Estimated by a model fitted to DFT

compound, functional, remark, work of separation [J/m²]
P4/nmm BaZrN2(001) on Fm-3m GeTe(111), estimated r²SCAN+rVV10, -, 1.15
bcc Na(110) deposited on trigonal SrMg₂N₂(101̄1), estimated r²SCAN+rVV10, this method failed a lab check: work of separation, 0.44
tetragonal Nb₃B₂(111) deposited on fcc Au(110), estimated r²SCAN+rVV10, -, 3.57
tetragonal MnAl(001) deposited on tetragonal Mo₂B(101), estimated r²SCAN+rVV10, -, 4.71
Pm-3m NdHg(100) on I41/amd BaCu2O2(001), estimated r²SCAN+rVV10, this method failed a lab check: work of separation, 2.76
P63/mmc Sm(0001) on P63/mcm Ti5Si3(0001), estimated r²SCAN+rVV10, -, 2.86
Pnma SrCaGe(001) on I-42d AgGaS2(110), estimated r²SCAN+rVV10, -, 1.2
Ce(001)/SnO₂(101) (rutile structure), estimated r²SCAN+rVV10, this method failed a lab check: a work of adhesion's change between two substrates, 6.24